Surrogate-model predictions

## beta-Ga2O3 [C2/m], Be on Ga's site next to Sc on Ga's site
surrogate DFT-HSE06 results
remark: shallow levels aren't counted
(+/0) level relative to the valence band maximum: 0.61 eV

## monoclinic HfO₂, N incorporated on the O sublattice paired with an interstitial Na atom (N_O–Naᵢ)
surrogate DFT-HSE06 results
remark: shallow levels aren't counted
(5+/3+) level relative to the valence band maximum: 1.22 eV

## α-Al₂O₃ [R3̄c], interstitial C atom paired with an O interstitial (Cᵢ–Oᵢ)
surrogate DFT-HSE06 results
remark: shallow levels aren't counted
(+/0) level relative to the valence band maximum: 3.18 eV

## HfSiO4 [I41/amd], vacancy of Si next to interstitial Be
surrogate DFT-HSE06 results
remark: shallow levels aren't counted
(2-/4-) level relative to the valence band maximum: 6.85 eV

## 4H-SiC, P incorporated on the C sublattice paired with S incorporated on the Si sublattice (P_C–S_Si)
estimated DFT-HSE06 results
remark: shallow levels aren't counted
(2+/+) level relative to the valence band maximum: 1.28 eV

## w-AlN, Y incorporated on the Al sublattice paired with Zn incorporated on the Al sublattice (Y_Al–Zn_Al)
estimated DFT-HSE06 results
remark: shallow levels aren't counted
(0/-) level relative to the valence band maximum: 1.02 eV